These calculated values have been blurred a little, so none is exact

According to approximate HSE, a defect pair of strontium replacing hafnium and copper at an interstitial site in monoclinic hafnium dioxide (remark: the host may rearrange around Sr_Hf–Cu_i(-3)) has a binding energy of the complex for Sr$_\text{Hf}^{-2}$ + Cu$_\text{i}^{-1}$ → (Sr$_\text{Hf}$–Cu$_\text{i}$)$^{-3}$ (isolated defects minus complex) of 0.38 eV.
At the approximate HSE level, a defect pair of gallium replacing hafnium and hydrogen at an interstitial site in monoclinic ordered Hf$_{0.5}$Zr$_{0.5}$O$_2$ (Pc) (an ordered alloy) shows a binding energy of the complex for Ga$_\text{Hf}^{0}$ + H$_\text{i}^{+1}$ → (Ga$_\text{Hf}$–H$_\text{i}$)$^{+1}$ (isolated defects minus complex) of 0.15 eV.
According to approximate HSE, a defect pair of aluminum replacing zirconium and magnesium replacing zirconium in monoclinic zirconium oxide (P2$_1$/c) (remark: the host may rearrange around Al_Zr–Mg_Zr(0); the host may rearrange around Al_Zr–Mg_Zr(-1)) has a (0/-1) charge transition level above the VBM of 0.42 eV.
According to approximate HSE, P on Si's site next to Y on Hf's site in HfSiO4 (I41/amd) has a (+1/0) charge transition level above the VBM of -0.2 eV.
At the approximate HSE level, a defect pair of aluminum replacing silicon and magnesium replacing silicon in β-trisilicon tetranitride (P6$_3$/m) (remark: the host may rearrange around Al_Si–Mg_Si(+1)) shows a (+1/0) charge transition level above the VBM of 0.18 eV.
According to approximate HSE, a defect pair of boron replacing gallium and a native gallium interstitial in GaN (gallium mononitride) has a (+1/0) charge transition level above the VBM of 2.8 eV.
At the approximate HSE level, a defect pair of carbon replacing nitrogen and zirconium replacing aluminum in AlN (aluminium nitride) shows a binding energy of the complex for C$_\text{N}^{+1}$ + Zr$_\text{Al}^{+1}$ + h⁺ → (C$_\text{N}$–Zr$_\text{Al}$)$^{+3}$ (isolated defects minus complex) of -0.28 eV.
At the approximate HSE level, Ar$_\text{i}$ diffusion in θ-aluminium oxide (C2/m) (neutral) shows a migration barrier E$_m$ in the [0 1 0] direction of 0.39 eV.